Surrogate-model predictions for real and hypothetical materials (not simulated directly)

Compound & Space group & Case & Functional & Result \\
\hline
NaSr5Ir4O18 & P1, No. 1 & temp. 300 K & ML-r²SCAN & isotopically pure lattice thermal conductivity 1.48 W/(m K) \\
Ca3Cu2BrO4F & P-1, No. 2 & temp. 300 K & ML-r2SCAN+U & isotopically pure lattice thermal conductivity 3.09 W/(m K) \\
SbO(PO4) & C2/c, No. 15 & temp. 300 K & ML-r²SCAN & isotopically pure lattice thermal conductivity 6.7 W/(m K) \\
MgCd2CaO4 & Imma, No. 74 & - & ML-r²SCAN & mean lattice thermal conductivity with one isotope of each element at 300 K by the Boltzmann equation in r2SCAN 5.8 W/(m K) \\
YAs2 & P21/c, No. 14 & - & ML-r2SCAN+rVV10 & mean lattice thermal conductivity with one isotope of each element at 300 K by the Boltzmann equation in r2SCAN 6.1 W/(m K) \\
BaAlSiN3 & P21, No. 4 & - & ML-r²SCAN & mean lattice thermal conductivity with one isotope of each element at 300 K by the Boltzmann equation in r2SCAN 15.1 W/(m K) \\
Cs6KNp3AgSe10 & C2 & at 300 K & ML-r2SCAN+rVV10 & isotopically pure lattice thermal conductivity 0.56 W/(m K) \\
ordered Ga0.875In0.125P & F-43m, No. 216 & - & ML-r²SCAN & mean lattice thermal conductivity with one isotope of each element at 300 K by the Boltzmann equation in r2SCAN 61 W/(m K) \\